crystalline MoTi on top of a-Al2O3, with 7 interfacial O atoms per nm² by ML-DFT-r2SCAN (remark: a learned potential made the glass; this method failed a lab check) -> effective work function 4.19 eV
Ba3Tl on top of a-ZrO2 by ML-DFT-r2SCAN (remark: a learned potential made the glass; this method failed a lab check) -> effective work function 3.52 eV
CaTa on top of a-ZrO2, with 4.5 interfacial O atoms per nm² by ML-DFT-r2SCAN (remark: a learned potential made the glass; this method failed a lab check) -> effective work function 3.49 eV
In3Zr on top of a-HfO2 by ML-DFT-r2SCAN (remark: a learned potential made the glass; this method failed a lab check) -> effective work function 3.87 eV
crystalline W3YC4 on top of a-HfO2 by ML-DFT-r2SCAN (remark: a learned potential made the glass; this method failed a lab check) -> effective work function 3.92 eV
crystalline HfTi on amorphous Al2O3 by ML-DFT-r2SCAN (remark: a learned potential made the glass; this method failed a lab check) -> effective work function 3.60 eV
crystalline Ti3Al on top of a-ZrO2 by ML-DFT-r2SCAN (remark: a learned potential made the glass; this method failed a lab check) -> effective work function 3.65 eV
AlBe on top of a-HfO2 by ML-DFT-r2SCAN (remark: a learned potential made the glass; this method failed a lab check) -> effective work function 3.46 eV
crystalline Mo3Ti on top of a-ZrO2 by ML-DFT-r2SCAN (remark: a learned potential made the glass; this method failed a lab check) -> effective work function 3.83 eV
largely disordered Re3Y on amorphous HfO2 by ML-DFT-r2SCAN (remark: a learned potential made the glass; this method failed a lab check) -> effective work function 3.60 eV
AuBe on amorphous HfO2 with 2 O/nm² between them by ML-DFT-r2SCAN (remark: a learned potential made the glass; this method failed a lab check) -> effective work function 4.02 eV
crystalline OsPt on amorphous HfO2 with 2 O/nm² between them by ML-DFT-r2SCAN (remark: a learned potential made the glass; this method failed a lab check) -> effective work function 5.26 eV